Crystal & Symmetry & System & Functional & Formation energy [eV] \\
\hline
bixbyite lutetium oxide & - & V_Lu[0], Lu-rich & ML-r²SCAN & 14.05 \\
orthorhombic Al2SiTe & Cmce & V_Te[0], Te-rich & ML-r2SCANh & 3.47 \\
MgCoIrS4 & Imma & neutral S vacancy, S-rich & ML-r2SCAN+rVV10 & 2.99 \\
tetragonal CaZnSbF & P4/nmm & V_F[0], F-rich & ML-r²SCAN & 6.01 \\
Ca2Bi2S5 & P-3m1 & neutral S vacancy, S-rich & ML-HSE06+D3 & 2.17 \\
orthorhombic Pr3Pd6Sb5 & Pmmn & V_Sb[0], Sb-rich & ML-r²SCAN & 2.08 \\
rhombohedral Ca4In2Si8Ni3Pt3 & R-3m & V_In[0], In-rich & ML-r²SCAN & 1.08 \\
tetragonal Ba4Al2Te2Se5 & P4/mbm & V_Se[0], Se-rich & ML-r²SCAN & 3.64 \\
orthorhombic Ni2InSi & Pmn2_1 & V_In[0], In-rich & ML-r²SCAN & 1.57 \\
tetragonal Ti3NiRu2 & I-4 & V_Ru[0], Ru-rich & ML-r²SCAN & 2.41 \\
monoclinic ScMoO3 & P2_1/m & V_O[0], O-rich & ML-r2SCAN+U & 5.66 \\
orthorhombic GaCoTe & Pnma & V_Ga[0], Ga-rich & ML-r²SCAN & 1.20 \\
hexagonal BaHgSe & P6_3/mmc & V_Se[0], Se-rich & ML-r2SCANh & 3.69 \\
monoclinic EuNbSn4P2O13 & Cm & V_O[0], O-rich & ML-r²SCAN & 4.11 \\
Y2Cu4In3 & Cmce & neutral In vacancy, In-rich & ML-r²SCAN & 1.67 \\
orthorhombic ZrRhGa2 & Cmcm & V_Ga[0], Ga-rich & ML-r²SCAN & 2.24 \\
monoclinic Cr3In2GaS9 & C2/m & V_In[0], In-rich & ML-r2SCAN+rVV10 & 3.89 \\
monoclinic Er6Sc9AgS19 & Cc & V_Sc[0], Sc-rich & ML-r²SCAN & 1.24 \\
Ba4Bi2As & C2/m & neutral Bi vacancy, Bi-rich & ML-r2SCAN+rVV10 & 1.49 \\
CuSbOTe & Pbcm & neutral O vacancy, O-rich & ML-r²SCAN & 3.14 \\
hexagonal GdAu2Al3 & P6/mmm & V_Al[0], Al-rich & ML-r²SCAN & 1.22 \\
CsMgScSe3 & Cmcm & neutral Se vacancy, Se-rich & ML-r2SCAN+rVV10 & 4.04 \\
B1 cadmium oxide & - & V_Cd[0], Cd-rich & ML-r2SCAN+rVV10 & 4.69 \\
trigonal K3Na(SeS)(CO3) & P31m & V_O[0], O-rich & ML-r²SCAN & 4.66 \\